Provenance: each value below was estimated by a machine-learned model emulating the named method, and none was calculated or measured. Some random noise has been added.

Checked the ML-DFT-r2SCAN segregation energy (minimum dopant energy over interface sites minus its energy within the semiconductor) for the Ti interstitial at the junction of LaOs2 and Si (111) (remark: an idealized interface) and got -1.8 eV.
ML-DFT-HSE06 full dissociation energy (cost of separating the cluster into a vacancy and individual dopants, all neutral) for a cluster of one Sb and two In substituted next to a vacancy in silicon-I: about 5.2 eV.
This section concerns WSi2 (110) coated with Pb (001), with an amount of F equivalent to 0.92 ML at the boundary (remark: not checked against measurements), whose relaxed separation work in ML-DFT-r2SCAN is 0.6 J/m^2.
Note on the Se_Si substitutional defect at the TiGa3/Si (001) interface (remark: an idealized interface): bulk-to-interface segregation energy with ML-DFT-r2SCAN is -1.7 eV.
With exchange and correlation described by ML-r2SCAN+rVV10, the interfacial work of separation for Cr (110) on baddeleyite-structured HfO2 (111) with 4.1 atoms/nm² of Mg where the two meet (remark: this method failed a lab check: a work of adhesion's change between two substrates) is 1.1 J/m^2.
What does ML-DFT-r2SCAN give for the film-substrate work of separation (including relaxation, with the impurity remaining on the surface where it is more stable) of the Pt (001)-on-tetragonal zirconia-structured ZrO2 (001) interface carrying 12.4 Mg atoms per square nanometre (remark: not checked against measurements)? 1.49 J/m^2.
Checked the ML-DFT-HSE06 sequential binding energy (energy with which the preformed neutral cluster holds one further neutral interstitial) for the dopant-decorated vacancy Ga3V in diamond-cubic Ge (Fd-3m) after capturing the B interstitial and got 4.8 eV.
Result for a complex of a ruthenium substitutional and a niobium substitutional in Si-I, ML-DFT-HSE06 level, pair binding energy for neutral pair from neutral constituents (positive = bound): 2.4 eV.
If you need the interfacial dopant segregation energy for an interstitial Co atom placed at the V5Si3-on-SiGe (001) interface (remark: an idealized interface), ML-DFT-r2SCAN gives -2.8 eV.
Property: binding energy (positive if they attract) (between neutral defects); system: the Na_i–Hf_i complex in α-SnO; ML-DFT-HSE06 value: about 1.1 eV.
Note that the ML-DFT-HSE06 pair binding energy (neutral defects, > 0 is attractive) for Sr at a substitutional site adjacent to the Au interstitial (Sr<sub>Ge</sub>–Au<sub>i</sub>) in Ge is 2.1 eV.
For the binding energy (positive if they attract) (between neutral defects) of a calcium–oxygen defect pair (Ca_Ge–O_i) in zinc-blende SiGe (an ordered alloy), ML-DFT-HSE06 yields about 2.0 eV.
The association energy (energy released on pairing) for neutral defects for sulfur on the nitrogen site neighboring zirconium at an interstitial site in beta-Si<sub>3</sub>N<sub>4</sub>, according to ML-DFT-HSE06, is 0.1 eV.
Applied to an interface between Zn and Ge (001) containing a substitutional Se atom (remark: an idealized interface), ML-DFT-r2SCAN gives the dopant segregation energy (best interface site relative to the semiconductor interior, negative if the interface is preferred) as -2.6 eV.
The ML-DFT-r2SCAN prediction for the segregation energy (minimum dopant energy over interface sites minus its energy within the semiconductor) of a single Pd interstitial at the junction of a-Dy0.9Si0.1O1.55 and SiGe (001) (remark: an idealized interface; a learned potential made the glass) is about -0.3 eV.
As for the Nb3Ge/Si (111) heterointerface hosting a single C interstitial (remark: an idealized interface), the segregation energy (final minus initial energy as the dopant leaves the semiconductor interior for the best interface site) with ML-DFT-r2SCAN comes out at about -3.8 eV.
For a Sc–Ni defect pair (Scᵢ–Niᵢ) in diamond (carbon), ML-DFT-HSE06 gives the pair binding energy for neutral pair from neutral constituents (energy released on pairing) as 4.5 eV.
